Surrogate-model predictions

| compound | method | remark | result |
|---|---|---|---|
| Fm-3m KI (100) on a P2/c ScNbO4 (110) substrate | ML-estimated r2SCAN+rVV10 | - | ideal work of separation (W_sep) 0.35 J/m2 |
| P-3m1 MgBr2(0001) on I4/mcm AgAuF4(112) | ML-estimated r2SCAN+rVV10 | - | ideal work of separation (W_sep) 0.2 J/m2 |
| P-3m1 ZrTe2 (0001) on a F-43m LiZnN (100) substrate | ML-estimated r2SCAN+rVV10 | this method failed a lab check: work of separation | ideal work of separation (W_sep) 0.65 J/m2 |
| I4/mmm TaNi2 (110) on a Fm-3m Al (111) substrate | ML-estimated r2SCAN+rVV10 | - | ideal work of separation (W_sep) 3.76 J/m2 |
| P-3m1 PtTe2 (0001) on a Pnnm Zr2Se (100) substrate | ML-estimated r2SCAN+rVV10 | - | ideal work of separation (W_sep) 1.18 J/m2 |
| Pm-3m Fe4N (110) on an I4/mcm Co2B (211) substrate | ML-estimated r2SCAN+rVV10 | - | ideal work of separation (W_sep) 4.7 J/m2 |
| Pm-3m TiIr3 (110) on a Pm-3m PbTiO3 (100) substrate | ML-estimated r2SCAN+rVV10 | this method failed a lab check: work of separation | ideal work of separation (W_sep) 2.47 J/m2 |
| P6_3/mcm Hf5Ge3 (10-11) on a Fm-3m PaN (111) substrate | ML-estimated r2SCAN+rVV10 | - | ideal work of separation (W_sep) 3.07 J/m2 |
| Pm-3m BaZrO3(100) on R-3m NaRhO2(10-14) | ML-estimated r2SCAN+rVV10 | - | ideal work of separation (W_sep) 2.34 J/m2 |
| Pt (111) in contact with Ta-terminated TaN (10−11) (tungsten carbide structure) | ML-estimated r2SCAN+rVV10 | this method has passed no lab check, and failed one on pairs that react | separation work 5.31 J/m2 |
| Fm-3m GeTe (110) on a Fm-3m Rb2Se (110) substrate | ML-estimated r2SCAN+rVV10 | - | ideal work of separation (W_sep) 0.55 J/m2 |
| Pa-3 PdSb2(100) on R-3m CuGaO2(01-12) | ML-estimated r2SCAN+rVV10 | this method failed a lab check: work of separation | ideal work of separation (W_sep) 0.62 J/m2 |
| Fm-3m NiSi2(110) on Fm-3m SrS(100) | ML-estimated r2SCAN+rVV10 | this method failed a lab check: work of separation | ideal work of separation (W_sep) 0.53 J/m2 |
| C2/m Hf2Te (001) on a Fd-3m LaPt2 (110) substrate | ML-estimated r2SCAN+rVV10 | - | ideal work of separation (W_sep) 1.91 J/m2 |
| Cmmm BiTi8O7 (010) on an I4/mmm ZrAl3 (001) substrate | ML-estimated r2SCAN+rVV10 | - | ideal work of separation (W_sep) 2.04 J/m2 |
| P2_13 FeSi (100) on a P3_121 Te (10-10) substrate | ML-estimated r2SCAN+rVV10 | - | ideal work of separation (W_sep) 1.76 J/m2 |